Estimates, from a fitted model

Columns: ML-estimated ΔH_f [eV/atom]; ML-estimated bulk modulus B [GPa]; ML-estimated volume per atom [Å³]; ML-estimated melting point [K]; ML-estimated modulus of elasticity [GPa]
Fe2WO5 = -1.9 138 11.33 1590 129
RuBr4 = -0.39 11.8 29.2 460 18.1
Sr2Fe2GeF13 = -3.1 57 13.31 988 62
Mn13Ge126 = 0.01 76 18.58 765 120
Li6CeSb2As = -0.9 38.6 20.0 1325 69
TlHg3P2Br3 = -0.44 26.7 27.3 630 29.6
CaScSiO4F = -3.7 114 11.95 1868 163
VLi2 = 0.13 28.2 18.12 794 29.3
Ta5As3 = -0.50 190 17.12 2221 225
CuH2MoSe5 (C2/c) = -0.25 21.9 20.8 708 29.4
K2Er4CdPt4O16 = -2.1 148 13.05 1774 146
Rb6Ho21Te34I = -1.6 30.0 35.4 1684 43.1
ordered Rb0.5Na0.5H = -0.26 14.6 20.9 728 26.9
Bi2Ge = 0.02 41.3 29.2 577 42.6
SbC = 0.41 77 16.82 1334 144
RbYF4 (Pnma) = -4.0 45.7 16.31 1148 53
K3Zn2HF8 = -2.8 49.8 13.64 905 60
SrCa2H6 = -0.62 44.5 12.99 1208 75
Y5Ir3 = -0.72 95 23.2 1677 76
Sc5Ge3 = -1.0 91 20.0 2257 164
CRh = 0.15 253 10.34 1669 246
Ge0.8Sn0.2 = 0.02 70 24.6 814 95
Li5Si3 = -0.24 39.4 15.78 1097 73
Sr9Ge2S2N10 = -1.0 71 18.77 1538 88